Surrogate-model predictions

estimated r2SCAN+rVV10 run on Lu (0001) [P6₃/mmc]/SnSe (100) [Pnma] stack (remark: this method failed a lab check: work of separation) finished: work of separation = 2.01 J/m2